## TbFPoO₆ (space group No. 5)
ML-r²SCAN+U shifted to the HSE06 gap results
limiting efficiency of a 0.5-micrometre-thick solar cell based on the direct absorption spectrum: 3 %

## LuTi₇Nb₈O₂₈ (space group No. 160)
ML-r²SCAN+U shifted to the HSE06 gap results
limiting efficiency of a 0.5-micrometre-thick solar cell based on the direct absorption spectrum: 28 %

## Ti₄Mn₅V₄Rh₅O₃₂ (space group No. 2)
ML-r²SCAN+U shifted to the HSE06 gap results
limiting efficiency of a 0.5-micrometre-thick solar cell based on the direct absorption spectrum: 24 %

## CuCa(SO₄)₂ (space group No. 12)
ML-r²SCAN shifted to the HSE06 gap results
limiting efficiency of a 0.5-micrometre-thick solar cell based on the direct absorption spectrum: 0 %

## LiCaVO₄ (space group No. 63)
ML-r²SCAN shifted to the HSE06 gap results
limiting efficiency of a 0.5-micrometre-thick solar cell based on the direct absorption spectrum: 0 %

## C₁₆H₆O₁₀B₂ (space group No. 98)
ML-r²SCAN+rVV10 shifted to the HSE06 gap results
limiting efficiency of a 0.5-micrometre-thick solar cell based on the direct absorption spectrum: 0 %

## Ra₃Np₄O₁₂ (space group No. 204)
ML-r²SCAN shifted to the HSE06 gap results
limiting efficiency of a 0.5-micrometre-thick solar cell based on the direct absorption spectrum: 8 %

## Cd₃BeTe₄ (space group No. 215)
ML-r²SCAN shifted to the HSE06 gap + spin-orbit coupling results
limiting efficiency of a 0.5-micrometre-thick solar cell based on the direct absorption spectrum: 24 %

## Rb₃Tb₂DyTe₆ (space group No. 12)
ML-r²SCAN+rVV10 shifted to the HSE06 gap results
limiting efficiency of a 0.5-micrometre-thick solar cell based on the direct absorption spectrum: 4 %

## O₈H₁₂BSnIN₄S₂ (space group No. 12)
ML-r²SCAN+rVV10 shifted to the HSE06 gap results
limiting efficiency of a 0.5-micrometre-thick solar cell based on the direct absorption spectrum: 0 %

## Cs2MoSe4 (space group Pnma)
ML-r²SCAN+rVV10 shifted to the HSE06 gap results
limiting efficiency of a 0.5-micrometre-thick solar cell based on the direct absorption spectrum: 22 %

## SrHf₄O₉ (space group No. 12)
ML-r²SCAN shifted to the HSE06 gap results
limiting efficiency of a 0.5-micrometre-thick solar cell based on the direct absorption spectrum: 0 %